Estimates, from a fitted model

Each compound, then its ML-estimated room-temperature thermal conductivity [W/(m K)]
lithium yttrium lutetium fluoride (LiY₀.₇Lu₀.₃F₄), 4.32
NiAg₁₂B₅As₃O₂₂, 1.14
cadmium manganese telluride (Cd₀.₅₉Mn₀.₄₁Te), 1.46
vanadium copper lithium sulfide (VCu₁.₅Li₁.₅S₄) (No. 215), 3.78
intermetallic Pr₂Sn₁₂Ni, 13.3
Sb₂S₂.₈₅Se₀.₁₅, 0.97
SrFPbSbS₃, 0.72
Mg16Si2Sn3Ge3, 2.90
ytterbium zirconium oxide (Yb₂Zr₂O₇), 2.51
palladium zinc bromide (Pd₀.₁Zn₀.₉Br₂), 1.33
In0.95Ga0.05As (F-43m), 11.2
zinc magnesium selenide (Zn₀.₈Mg₀.₂Se), 4.39
indium gallium arsenide (In₀.₂₇Ga₀.₇₃As), 10.0
LiLaAs2O7, 1.92
Re₃S₄Br, 2.18
FeBrO (No. 129), 6.9